Estimated by a model fitted to DFT

SiC (P63mc), Nb migration by the interstitial mechanism, 4H, charge +1; estimated r2SCAN meta-GGA; migration barrier 2.96 eV